Estimated by a model fitted to DFT

According to ML-predicted hybrid DFT (HSE06), Ca on Si's site next to a vacancy of Si in α-quartz SiO2 (space group P3221) (remark: shallow levels aren't counted) has a charge-state transition level (4-/6-) referenced to the VBM of 6.42 eV.

According to ML-predicted hybrid DFT (HSE06), the carbon-iron pair (C_P–Fe_In) in zinc-blende indium(III) phosphide (space group F-43m, no. 216) (remark: shallow levels aren't counted) has a charge-state transition level (-/2-) referenced to the VBM of 1.22 eV.

At the ML-estimated hybrid DFT (HSE06) level, the strontium-sodium pair (Sr_B–Na_i) in cubic boron arsenide (space group F-43m, no. 216) (remark: shallow levels aren't counted) shows a charge-state transition level (+/0) referenced to the VBM of 0.42 eV.

According to estimated hybrid DFT (HSE06), a scandium-vacancy complex (Sc_C–V_C) in diamond (carbon) (remark: shallow levels aren't counted) has a charge-state transition level (-/2-) referenced to the VBM of 3.41 eV.

According to estimated hybrid DFT (HSE06), a nitrogen-for-oxygen substitution complexed with a vanadium interstitial in baddeleyite-type hafnium dioxide (remark: shallow levels aren't counted) has a charge-state transition level (8+/7+) referenced to the VBM of 0.2 eV.

According to ML-hybrid DFT (HSE06), the arsenic-carbon pair (As_Si–C_N) in disilicon dinitride oxide (space group Cmc21, no. 36) (remark: shallow levels aren't counted) has a charge-state transition level (+/0) referenced to the VBM of 1.18 eV.

According to ML-predicted hybrid DFT (HSE06), the carbon-sulfur pair (C_La–S_O) in hexagonal lanthanum(III) oxide (space group P-3m1, no. 164) (remark: shallow levels aren't counted) has a charge-state transition level (-/3-) referenced to the VBM of 4.05 eV.

According to estimated hybrid DFT (HSE06), the lithium-phosphorus pair (Li_Ga–P_Ga) in beta-gallia (space group C2/m, no. 12) (remark: shallow levels aren't counted) has a charge-state transition level (2+/+) referenced to the VBM of 0.8 eV.